Machine-learning estimates, not calculations

## monoclinic HfO2 in P2_1/c, Li_Hf-Sr_Hf pair
estimated DFT-HSE06 results
remark: shallow levels aren't counted
transition level below conduction band (0/-1): 4.7 eV

## h-BN in P63/mmc, Al on B's site next to interstitial Ni
estimated DFT-HSE06 results
binding energy (positive if they attract) (Al_B(0) + Ni_i(+2) → Al_B–Ni_i(+2)): 0.56 eV

## rock-salt MgO in Fm-3m, diffusion of interstitial arsenic, net charge +5
estimated DFT-r2SCAN results
migration barrier: 3.2 eV

## HfZrO4 in Pc, Ga on Hf's site next to In on Zr's site, an ordered alloy
ML-estimated DFT-HSE06 results
remark: shallow levels aren't counted
transition level below conduction band (+1/0): 5.03 eV

## θ-Al2O3 in C2/m, diffusion of interstitial iron, doubly positive
surrogate DFT-r2SCAN results
migration barrier: 0.69 eV

## 4H-SiC in P6_3mc, Si_C-Na_i pair
ML-DFT-HSE06 results
binding energy (positive if they attract) (Si_C(0) + Na_i(+1) → Si_C–Na_i(+1)): 0.27 eV

## InGaZnO4 in P2/m, As on O's site next to Y on Ga's site, an ordered alloy
ML-estimated DFT-HSE06 results
binding energy (positive if they attract) (As_O(+2) + Y_Ga(0) → As_O–Y_Ga(+2)): 0.47 eV

## tetragonal ZrO2 in P4_2/nmc, vacancy-assisted diffusion of substitutional aluminum on zirconium sites, net charge -5
ML-predicted DFT-r2SCAN results
migration barrier: 2.67 eV

## wurtzite GaN, Fe_Ga-Lu_Ga pair
surrogate DFT-HSE06 results
binding energy (positive if they attract) (Fe_Ga(0) + Lu_Ga(0) + h⁺ → Fe_Ga–Lu_Ga(+1)): 0.1 eV

## wurtzite ZnO in P63mc, Lu on Zn's site next to Sb on Zn's site
ML-estimated DFT-HSE06 results
binding energy (positive if they attract) (Lu_Zn(+1) + Sb_Zn(+1) + e⁻ → Lu_Zn–Sb_Zn(+1)): -0.1 eV

## alpha-quartz SiO2 in P3_221, Be_Si-Te_O pair
ML-estimated DFT-HSE06 results
remark: shallow levels aren't counted
transition level above valence band (+3/+2): 0.54 eV

## AlN in P63mc, Ba migration by the interstitial mechanism, wurtzite, charge +2
ML-estimated DFT-r2SCAN results
migration barrier: 1.21 eV